Compound & Symmetry & Theory & Formation energy [eV/atom] \\
\hline
monoclinic Si$_{5}$O$_{9}$Te & P2$_{1}$, no. 4 & ML-DFT (r2SCAN) & -2.71 \\